Estimates, from a fitted model

Columns: ML-estimated enthalpy of formation ΔH_f [eV/atom]; ML-estimated Debye characteristic temperature [kelvin]
Y2SO4 (P2/c) -3.14 410
Pd1.46W1.54O4 -1.59 294
Cs5In3F14 -2.93 183
Te₅O₉ -1.11 233
PCu (Pm-3m) -0.07 307
H₅NCl₂ -0.65 294
NaP₃ (C2/m) -0.25 276
La₉B₈Ag₃O₂₇ -3.08 376
Tm₄H₂Se₃O₈ -2.50 295
NiTa2S6 -0.94 261
Li₅Fe₃F₁₄ -2.85 478
CsBrCl₂ (cesium dichlorobromide) -1.27 114
HfAlZn₂ -0.40 370
AgIO₂F₂ -0.85 162
N₂SeS₂I₂ 0.29 136
RbIrO₃ -1.21 265